At the ML-HSE06 level, the (01-12) surface of Ba4AgF10 [R-3m] (from the bulk band edges) shows an E_vac − E_VBM of 6.9 eV.
At the ML-r2SCAN+rVV10 level, the (01-12) surface of BaGeTe2 [R-3m] (from the bulk band edges) shows an E_vac − E_VBM of 4.4 eV.
According to ML-r2SCAN+rVV10, the (010) surface of Li3BAs2 [C2/c] (from the bulk band edges) has an E_vac − E_VBM of 4.1 eV.
At the ML-HSE06 level, the (102) surface of YMnAsO [P4/nmm] (from the bulk band edges) shows an E_vac − E_VBM of 4.3 eV.
According to ML-r2SCAN, the (001) surface of calcium azide [P2_1/m] (from the bulk band edges) has an E_vac − E_VBM of 7.2 eV.
According to ML-HSE06, the (101) surface of Zr2Pd2AlBi [I-42d] (from the bulk band edges) has an E_vac − E_VBM of 4.2 eV.
According to ML-r2SCAN, the (100) surface of PtPo7O16 [C2/c] (from the bulk band edges) has an E_vac − E_VBM of 5.6 eV.
At the ML-HSE06 level, the (010) surface of MnHf2O5 [Cmcm] (from the bulk band edges) shows an E_vac − E_VBM of 6.9 eV.
At the ML-HSE06 level, the (001) surface of C17H10ClF4N3 [P-1] (from the bulk band edges) shows an E_vac − E_VBM of 6.1 eV.
At the ML-HSE06 level, the (2-1-12) surface of Ca2Ac3Al4InS14 [P-3] (from the bulk band edges) shows an E_vac − E_VBM of 6.6 eV.
At the ML-HSE06 level, the (110) surface of LaP3O9 [C2221] (from the bulk band edges) shows an E_vac − E_VBM of 7.7 eV.
At the ML-HSE06 level, the (001) surface of CaTiN2 [Pmmn] (from the bulk band edges) shows an E_vac − E_VBM of 3.4 eV.
According to ML-HSE06, the (100) surface of BiCrSe3 [Pnma] (from the bulk band edges) has an E_vac − E_VBM of 5.5 eV.
According to ML-r2SCAN, the (011) surface of Ag3BiSb2S6 [P2_1/m] (from the bulk band edges) has an E_vac − E_VBM of 5.2 eV.
At the ML-HSE06 level, the (1-10) surface of CeInSiS4 [P-1] (from the bulk band edges) shows an E_vac − E_VBM of 5.9 eV.
At the ML-r2SCAN level, the (10-12) surface of Al4Cu3SiO11 [P-31c] (from the bulk band edges) shows an E_vac − E_VBM of 6.5 eV.